Properties predicted by machine learning for known or invented materials (not first-principles results)

Task: estimate the ML-HSE06 result for Cr$_{Nb}$ in Nb$_{3}$Bi$_{7}$O$_{18}$ (P1, #1) (remark: further charges may be stable).
Answer: (0/1-) charge transition level above the VBM 0.99 eV

Q: What does ML-DD-RSH-CAM give for Al$_{Zr}$ in SnZrS$_{3}$ (Pnma, #62) (remark: further charges may be stable)?
A: The (0/1-) charge transition level above the VBM is 0.09 eV.

Q: What does ML-r2SCAN+rVV10 with HSE06 band edges give for F$_{O}$ in C$_{18}$H$_{32}$CdN$_{6}$O$_{8}$ (C2, #5) (remark: further charges may be stable)?
A: The (0/1-) charge transition level above the VBM is 4.86 eV.

Task: estimate the ML-DD-RSH-CAM result for V$_{Cd}$ in SnCdAg$_{2}$Te$_{4}$ (I$\bar{4}$, #82) (remark: further charges may be stable).
Answer: (0/1-) charge transition level above the VBM 0.13 eV